Surrogate-model predictions

When Mg on Al's site next to interstitial Na in α-Al2O3 (R-3c) is calculated with ML-predicted HSE06, the complex binding energy (Mg_Al[-1] + Na_i[-1] → (Mg_Al–Na_i)[-2], > 0 is attractive) is -0.02 eV.
We ran ML-estimated HSE06 on the (Hf_Sn–Be_Sn) defect complex in alpha-SnO (P4/nmm, No. 129) and found that its complex binding energy (Be_Sn[-1] + Hf_Sn[0] → (Be_Sn–Hf_Sn)[-1], > 0 is attractive) is 0.14 eV.
When the (Hf_In–Be_Ga) defect complex in monoclinic InGaZnO4 (P2/m, No. 10) (an ordered alloy) is calculated with estimated HSE06, the complex binding energy (Be_Ga[0] + Hf_In[+1] → (Be_Ga–Hf_In)[+1], > 0 is attractive) is 0.09 eV.
When the (P_Ca–O_F) defect complex in cubic CaF2 (Fm-3m, No. 225) is calculated with ML-estimated HSE06, the complex binding energy (O_F[-1] + P_Ca[+1] → (O_F–P_Ca)[0], > 0 is attractive) is 1.92 eV.
We ran estimated HSE06 on the (Cu_i–Ti_Zr) defect complex in monoclinic ZrO2 (P21/c, No. 14) and found that its complex binding energy (Ti_Zr[-1] + Cu_i[+1] → (Ti_Zr–Cu_i)[0], > 0 is attractive) is 0.74 eV.
When the (V_Hf–V_Hf) defect complex in monoclinic HfO2 (P21/c, No. 14) is calculated with ML-estimated HSE06, the complex binding energy (V_Hf[-2] + V_Hf[-1] → (V_Hf–V_Hf)[-3], > 0 is attractive) is 1.54 eV.
When La on Mg's site next to Mg on O's site in MgO (Fm-3m) is calculated with ML-predicted HSE06, the complex binding energy (neutral pair from neutral constituents, > 0 is attractive) is 3.06 eV.
We ran ML-HSE06 on the (Zr_Si–Ca_Si) defect complex in alpha-quartz SiO2 and found that its complex binding energy (Ca_Si[+2] + Zr_Si[0] → (Ca_Si–Zr_Si)[+2], > 0 is attractive) is 0.64 eV.
When Ge on La's site next to Mo on La's site in hexagonal La2O3 (P-3m1) is calculated with estimated HSE06, the complex binding energy (Ge_La[-1] + Mo_La[+1] → (Ge_La–Mo_La)[0], > 0 is attractive) is 0.56 eV.
When the (V_In–C_O) defect complex in bixbyite In2O3 (Ia-3, No. 206) is calculated with ML-estimated HSE06, the complex binding energy (Fermi level at the host's own trapped hole's level, > 0 is attractive) is 3.1 eV.
When the (V_N–Nb_B) defect complex in h-BN (P63/mmc, No. 194) is calculated with surrogate HSE06, the complex binding energy (Nb_B[0] + V_N[+1] → (Nb_B–V_N)[+1], > 0 is attractive) is 3.68 eV.
When Be on Si's site next to interstitial O in beta-Si3N4 (P63/m) is calculated with estimated HSE06, the complex binding energy (Be_Si[0] + O_i[0] → (Be_Si–O_i)[0], > 0 is attractive) is 1.7 eV.